According to an ML model of a learned potential, a-(SiO₂)₀.₆₄(MgO)₀.₃₆ has a mass per unit volume of 2.45 g/cc.
At the ML model of a learned potential level, amorphous As46Al39La15 oxynitride with 39% N shows a mass per unit volume of 4.35 g/cc.